Values estimated by a neural network for real and hypothetical materials.

Compound & Functional & Remark & Result \\
\hline
film of hexagonal sodium peroxide (0001) on lanthanum niobate (010) [P2$_1$/c], lattice match 2 & ML-r2SCAN+rVV10 with HSE06 band edges & - & valence band offset ΔE$_v$ (positive if lower in LaNbO$_4$) 1.52 eV \\
film of B1 lithium hydride (100) on chalcopyrite magnesium germanium phosphide (001) & ML-r2SCAN+rVV10 with HSE06 band edges & - & valence band offset ΔE$_v$ (positive if lower in MgGeP$_2$) -0.88 eV \\
film of NaCl-type potassium hydride (100) on cubic copper niobium sulfide (100) & ML-r2SCAN+rVV10 with HSE06 band edges & - & valence band offset ΔE$_v$ (positive if lower in Cu$_3$NbS$_4$) 0.35 eV \\
film of orthorhombic SrGd$_2$O$_4$(001) on corundum-type Mg$_4$Nb$_2$O$_9$(0001) & ML-r2SCAN+rVV10 with HSE06 band edges & 4f levels left out & valence band offset ΔE$_v$ (positive if lower in Mg$_4$Nb$_2$O$_9$) 1.09 eV \\